Compound, Symmetry, System, Functional, Remark, Result
"As-Se-S-Ga glass (36 at.% Se, 20 at.% S and 5 at.% Ga, balance As)", -, -, an ML model of a learned potential, -, mass per unit volume 3.95 g cm⁻³
monoclinic BaTi5O11, "P21/c, no. 14", "Cl atom occupying an O lattice site, at the chemical potential limit most favorable to the defect", ML-r2SCAN with HSE06 band edges, further charges may be stable, energy of defect formation with the Fermi level at the gap centre 0.48 eV
Mg2Au/α-Ga2O3(0001) interface, -, -, ML-r²SCAN, -, interface energy E_int -3.32 J/m2
monoclinic MoB3(001) surface, "C2/c, no. 15", -, ML-r²SCAN, -, work function φ 5.24 eV